These calculated values have been blurred a little, so none is exact.

The hole barrier from the lower sheet into the upper that approximate r2SCAN+rVV10 with HSE06 band edges assigns to 1L-PtTeS/1L-WSe2 (remark: unreliable, as it has next to no gap; this method failed a lab check: barrier for holes) is 0.86 eV.
For 1L-MoS2/1L-In2Se3-tet (remark: this method failed a lab check: barrier for holes), the approximate r2SCAN+rVV10 with HSE06 band edges hole barrier from the lower sheet into the upper is about 0.79 eV.
At the approximate r2SCAN+rVV10 with HSE06 band edges level, the hole barrier from the lower sheet into the upper for CF on GaSe (remark: this method failed a lab check: barrier for holes) is 2.4 eV.
Density functional theory with approximate r2SCAN+rVV10 with HSE06 band edges puts the hole barrier from the lower sheet into the upper for SnSe on BiBrTe (remark: this method failed a lab check: barrier for holes) at -1.6 eV.
Q: What is the approximate r2SCAN+rVV10 with HSE06 band edges hole barrier from the lower sheet into the upper for 1L-PbBi2Te4/1L-MoTe2 (remark: unreliable, as it has next to no gap; this method failed a lab check: barrier for holes)? A: -0.02 eV.
Result for PbFI on MoTe2 (remark: this method failed a lab check: barrier for holes), approximate r2SCAN+rVV10 with HSE06 band edges level, hole barrier from the lower sheet into the upper: 1.63 eV.
What does approximate r2SCAN+rVV10 with HSE06 band edges give for the hole barrier from the lower sheet into the upper of 1L-Mo0.5W0.5S2/1L-PtTe2 (remark: this method failed a lab check: barrier for holes)? 0.99 eV.
Next is CdBr2 on HfS2 (remark: this method failed a lab check: barrier for holes), where approximate r2SCAN+rVV10 with HSE06 band edges puts the hole barrier from the lower sheet into the upper at about 0.68 eV.
The approximate r2SCAN+rVV10 with HSE06 band edges number for the hole barrier from the lower sheet into the upper of PdSe2 on MoSe2 (remark: this method failed a lab check: barrier for holes) is about 0.1 eV.
In the case of 1L-BiClTe/1L-GeBi2Te4 (remark: this method failed a lab check: barrier for holes), the hole barrier from the lower sheet into the upper from approximate r2SCAN+rVV10 with HSE06 band edges is about 1.0 eV.
[approximate r2SCAN+rVV10 with HSE06 band edges] The hole barrier from the lower sheet into the upper for 1L-LaOCl/1L-WSSe (remark: this method failed a lab check: barrier for holes) is about 3.0 eV.
Based on approximate r2SCAN+rVV10 with HSE06 band edges, the hole barrier from the lower sheet into the upper for 1L-MoTeSe/1L-PtSeTe (remark: this method failed a lab check: barrier for holes) is estimated at 1.07 eV.
Approximate r2SCAN+rVV10 with HSE06 band edges puts the hole barrier from the lower sheet into the upper for 1L-SnSe2/1L-WSe2 (remark: this method failed a lab check: barrier for holes) at 1.17 eV.
The value we adopt for the approximate r2SCAN+rVV10 with HSE06 band edges hole barrier from the lower sheet into the upper of 1L-HfS2/1L-MoS2 (remark: this method failed a lab check: barrier for holes) is 0.4 eV.
